These calculated values have been blurred a little, so none is exact.

In approximate HSE06, the migration barrier (along [0 1 0]) associated with H hopping between interstitial positions in orthorhombic disilicon dinitride oxide (#36, q=-1) is about 0.79 eV.
With approximate HSE06, the migration barrier (within the (0 0 1) plane) for Zr hopping between interstitial positions in wurtzite beryllium oxide (#186, q=+2) (remark: If the spin changes on the way, to 2 unpaired electrons, the barrier in r2SCAN could be as low as 1.98 eV) is about 2.48 eV.
If you need the migration barrier (in all three dimensions) for Au migration by the interstitial mechanism in YF3 (Pnma, orthorhombic, charge +3), approximate HSE06 gives 2.31 eV.
For Fe hopping between interstitial positions in β-gallium oxide (#12, q=+2, unpaired electrons: 4), the migration barrier (along [0 1 0]) expected from approximate r2SCAN is about 0.44 eV.
With exchange and correlation described by approximate HSE06, the migration barrier (in all three dimensions) for Zr migration by the interstitial mechanism in Y2O3 (Ia-3, bixbyite, charge +4) (remark: r2SCAN's barrier changed by -0.51 eV from the smaller supercell to the larger, so it may not be converged in the cell's size; In r2SCAN a form with the displaced host atom further from the guest, or the host further rearranged, lies up to 0.5 eV below the lowest compact form) is 1.68 eV.
